Estimates, from a fitted model

Columns: ML-estimated fundamental band gap [eV]; ML-estimated electronic permittivity; ML-estimated Debye temperature [K]
K2Si2Hg3Se8 2.29 5.9 151
Ag2S3Ge2 1.71 9 232
Pb2.69Ba0.31MgNb2O9 3.53 5.5 335
Tb(FeO2)3 1.73 5.2 495
Sr3Ge(AsSe4)2 1.38 7.1 206
SrTl2Sn3S8 1.84 6.7 202
YbAs1.6V0.4BiO8 (space group I41/amd, no. 141) 3.20 3.8 364
As0.9P0.1 0.59 15 250
K2In2YbSe6 1.74 5.2 159
Li2SrSnSe4 2.25 5.4 219
CrFe(SbO3)2 1.71 5.0 367
SrPrPO 1.72 6.6 319
HoFe0.76Mo0.24O3 1.41 4.8 410
K2ZnSn2Se5.95Te0.05 1.90 5.4 164
Ga8SbP7 1.89 10 406
Li2HgBa4N4 0.90 6.8 214
La2MnO4 (space group P4122, no. 91) 3.23 4.3 383
Al4Ge3O12 6.37 2.8 625
Ba4AsPO 1.10 7.4 197
LiGe2N2.95Co0.05 3.41 4.5 635
Li3Gd7O12 5.29 4.2 388
Ca2Ti4Rh3O9F11 2.17 3.9 426
Al4ZnAs4S (space group R3m, no. 160) 2.22 7.6 362
Mn0.97Zn0.03PSe3 2.38 7.5 195